Machine-learning estimates, not calculations

Compound, Functional, Remark, Interfacial work of separation [J/m^2]
cubic Cu3Au (110) grown on fcc Rh (111), estimated r2SCAN+rVV10, -, 3.54
tetragonal FePt (001) grown on tetragonal CaO2 (001), estimated r2SCAN+rVV10, this method failed a lab check: work of separation, 4.94
A15 Nb3Au (100) grown on tetragonal Nb3Si (100), estimated r2SCAN+rVV10, -, 4.8
Fm-3m Cu(110) on F-43m TbNiSb(110), estimated r2SCAN+rVV10, this method failed a lab check: work of separation, 2.54